Estimates for ideal, clean interfaces

When CaTi2O4(001) [Cmcm]/YVO4(110) [I41/amd] is calculated with surrogate r2SCAN+rVV10 (remark: this method failed a lab check: work of separation), the work of separation is 1.3 J/m².
We ran surrogate r2SCAN+rVV10 on Pnma ZrPtGe(100) on Fm-3m ErSb(100) and found that its work of separation is 2.2 J/m².